Output of a DFT surrogate for possibly hypothetical materials (not first-principles results)

Zn3MgNa2Ge2As4P2 in I-4, no. 82 by ML-r2SCAN+rVV10 -> average linear thermal expansivity at room temperature 12.2 ×10⁻⁶ K⁻¹